Estimated by a model fitted to DFT

When P42/nmc HfO2(100) on I-43d Bi4Si3O12(110) is calculated with ML-r²SCAN+rVV10, the work of separation is 1.41 J/m².